Surrogate-model predictions

We ran ML-predicted HSE06 on Fe on Mo's site next to interstitial H in 2H-MoS2 (P63/mmc) (remark: shallow levels aren't counted) and found that its +1/0 charge-state transition energy above the VBM is 0.98 eV.
We ran ML-estimated HSE06 on B occupying one Ga site and substitutional Ge on the Ga site on neighbouring sites in β-Ga2O3 and found that its binding energy (positive if they attract) (between neutral defects) is 0.08 eV.
We ran ML-predicted r2SCAN on interstitial Sr atoms, q = +2 in Al2O3 (R-3c) (corundum) and found that its activation energy for migration is 3.05 eV.
We ran estimated HSE06 on a complex of a Co atom at an interstitial site and a Cr_i interstitial in silicon and found that its binding energy associated with Co_i(0) + Cr_i(0) → Co_i–Cr_i(0) is 0.58 eV.
When F at an interstitial site immediately neighbouring Mo at a site normally held by Zr in monoclinic ZrO2 (P21/c) is calculated with ML-HSE06, the E_B (neutral) is 2.33 eV.
When lanthanum on the hafnium site beside copper at a hafnium site in monoclinic HfO2 is calculated with surrogate HSE06, the binding energy (positive if they attract) (Cu_Hf(-3) + La_Hf(-1) → Cu_Hf–La_Hf(-4)) is -0.13 eV.
When Nb on Ga's site next to interstitial N in wurtzite GaN is calculated with ML-estimated HSE06, the energy lowering upon pairing, Nb_Ga(+2) + N_i(0) → Nb_Ga–N_i(+2) is 0.88 eV.
When the nearest-neighbour pair of an extra N atom between lattice sites and Sb at a site normally held by Be in wurtzite BeO (P63mc) is calculated with surrogate HSE06, the stabilization energy of the pair in Sb_Be(+1) + N_i(-1) → Sb_Be–N_i(0) is 2.31 eV.